Estimates, from a fitted model

Table. ML-estimated static dielectric constant.
Ag2Sr2Cr3O12 = 10
Ba0.8Sr1.2Ce0.018ErNbO6.036 = 34
Ga2O5Si = 9
AlFeGa3NaS8 = 9
Lu2S4Si = 13
Mn1.5Rh1.5O10Se3 = 9
AsGaLaSb = 24
LuBr3 = 6.7
Ba5Nb2O15Sb2 = 24
BaS0.03Se0.97 = 11
Ba2Zn0.03Cd0.97WO6 = 26
Cs4S8V2Zn = 7.8
Be0.06Mg0.94O = 10
CaCl2F8 = 4.4
LiNbO6Y2 (space group P21/c) = 23
Be0.53Mg0.47O = 9
Al2Ge4O11 = 6.2
O3ScYb = 23
tantalum pentaiodide = 7.6
In2Mg2O5 = 10
Zr2Re2Pb2O13 = 49
Ca3Ge6N4O9 = 10
CsP2.3Zn4As0.7 = 15
Hf3S8Sn = 21